{"compound": "Hf₃GeB₄(0001) slab", "space_group": "P-6m2, hexagonal", "method": "ML-DFT-r2SCAN", "work function [eV]": 5.13}